Approximate values from a learned model for possibly hypothetical materials.

amorphous ZrSiON (18 at.% Zr, 17.3 at.% Si, 53.1 at.% O and 11.7 at.% N) by ML-r2SCAN+rVV10 (remark: a learned potential made the glass) => formation energy -2.91 eV/atom
Ni-Fe-Ta glass (34 at.% Fe and 15 at.% Ta, balance Ni) by ML-r2SCAN (remark: a learned potential made the glass) => formation energy 0.00 eV/atom
amorphous ITO (In:Sn = 79:21) by ML-r2SCAN+rVV10 (remark: a learned potential made the glass) => formation energy -1.77 eV/atom
amorphous Si54Na22Ge16Sc8 oxide by ML-r2SCAN+rVV10 (remark: a learned potential made the glass) => formation energy -2.72 eV/atom
amorphous IGTO (In:Sn:Ga = 55:27:18) by ML-r2SCAN+rVV10 (remark: a learned potential made the glass) => formation energy -1.81 eV/atom
amorphous SiAlON (28.4 at.% Si, 11.6 at.% Al, 31.8 at.% O and 28.2 at.% N) by ML-r2SCAN+rVV10 (remark: a learned potential made the glass) => formation energy -2.05 eV/atom
amorphous aluminum strontium yttrium barium oxide (Sr/(Al+Sr+Y+Ba) = 0.31, Y/(Al+Sr+Y+Ba) = 0.3, Ba/(Al+Sr+Y+Ba) = 0.06) by ML-r2SCAN+rVV10 (remark: a learned potential made the glass) => formation energy -3.41 eV/atom
amorphous Se-Sb-Ge (22 at.% Sb and 18 at.% Ge, balance Se) by ML-r2SCAN+rVV10 (remark: a learned potential made the glass) => formation energy -0.18 eV/atom
amorphous SiZrAlON (21.8 at.% Si, 8.4 at.% Zr, 8 at.% Al, 40.1 at.% O and 21.6 at.% N) by ML-r2SCAN+rVV10 (remark: a learned potential made the glass) => formation energy -2.42 eV/atom
Fe-P-Nb glass (30 at.% P and 14 at.% Nb, balance Fe) by ML-r2SCAN (remark: a learned potential made the glass) => formation energy -0.28 eV/atom
amorphous SiLaTaON (16.9 at.% Si, 11.2 at.% La, 7.9 at.% Ta, 51.2 at.% O and 12.8 at.% N) by ML-r2SCAN+rVV10 (remark: a learned potential made the glass) => formation energy -2.86 eV/atom
amorphous Sb-Te-Si (34 at.% Te and 12 at.% Si, balance Sb) by ML-r2SCAN+rVV10 (remark: a learned potential made the glass) => formation energy 0.08 eV/atom
amorphous Nb72Ni21Te7 oxide by ML-r2SCAN+rVV10 (remark: a learned potential made the glass) => formation energy -2.60 eV/atom
Co-Sc-Mo glass (29 at.% Sc and 15 at.% Mo, balance Co) by ML-r2SCAN (remark: a learned potential made the glass) => formation energy 0.02 eV/atom
amorphous HZO (Hf:Zr = 91:9) by ML-r2SCAN+rVV10 (remark: a learned potential made the glass) => formation energy -3.73 eV/atom
amorphous Zn35In34Ga17W14 oxide by ML-r2SCAN+rVV10 (remark: a learned potential made the glass) => formation energy -1.86 eV/atom